Formula	Space group	Functional	Result
Cs3NdSb2O6	P-3m1, trigonal	ML-r2SCAN and HSE06	high-frequency dielectric constant 3.45
LiZnNbO4 (lithium zinc niobate)	P4_322, tetragonal	ML-HSE	high-frequency dielectric constant 3.92
Ba2CuAs2C2S2Cl3	Cc, monoclinic	ML-r²SCAN	high-frequency dielectric constant 4.56
Cs3LuTl2F12	Pmma, orthorhombic	ML-HSE	high-frequency dielectric constant 2.33
VIO5	P2_1, monoclinic	ML-HSE	high-frequency dielectric constant 4.32
MgGa2GeAsP3	Cm	ML-r²SCAN	electronic contribution to the dielectric constant from r2SCAN 9.5
Al3Zn2CdAg3Se9	P-1, triclinic	ML-r²SCAN	high-frequency dielectric constant 6.15
Rb2(ClO2)Br	Pbca, orthorhombic	ML-r²SCAN	electronic contribution to the dielectric constant from r2SCAN 2.41
Na2FeP2RuO10	R-3, rhombohedral	ML-r²SCAN	high-frequency dielectric constant 4.96
Sc(NH3)2Cl3	P-1	ML-r²SCAN	electronic contribution to the dielectric constant from r2SCAN 2.88
Rb3Bi2AsF12	Pna2_1, orthorhombic	ML-r²SCAN	high-frequency dielectric constant 2.44
Ga8Ag8Po3Te12S	P-1, triclinic	ML-r²SCAN	electronic contribution to the dielectric constant from r2SCAN 10.7